Estimated by a model fitted to DFT

Cr (110) on top of ReB2 (10−10) / ML-estimated r2SCAN+rVV10 (remark: this method has passed no lab check, and failed one on pairs that react) / ideal work of separation: 5.34 J/m²
TiGa3 (112)/AgIn5Se8 (001) interface / ML-estimated r2SCAN+rVV10 (remark: this method failed a lab check: work of separation) / ideal work of separation: 0.81 J/m²
TmAu (110)/Sc3InN (110) interface / ML-estimated r2SCAN+rVV10 / ideal work of separation: 2.16 J/m²
NaYS2 (0001)/SrY2O4 (100) interface / ML-estimated r2SCAN+rVV10 / ideal work of separation: 0.83 J/m²